Properties predicted by machine learning for materials that may not exist.

Ga3 Mg3 Se1 (C2/m), (110) face; ML-DFT-r2SCAN; work function: 3.64 eV